# Learned estimates of DFT results (not calculations)

ML-r2SCAN predicts that H and Ag on each other's sites in C5H7AgO2 (P21/c, No. 14) (charge: 0) has a formation energy of a pair of neighbouring anti-site defects of 1.4 eV. ML-r²SCAN with HSE06's shift predicts that glassy GeO2-ZnO-Ta2O5-Bi2O3 (molar ratio 58.4:29.2:7.9:4.5) (remark: a learned potential made the glass; this method failed a lab check) has an estimated optical band gap (Tauc) of 4.3 eV. ML-r²SCAN+rVV10 gives the B2 NdCd(110)/orthorhombic MgB7(010) interface (remark: this method failed a lab check) a work of separation of 2.3 J/m2. ML-r2SCAN gives LaMgCo2 (Amm2, No. 38) an estimated band gap Eg of 0.0 eV.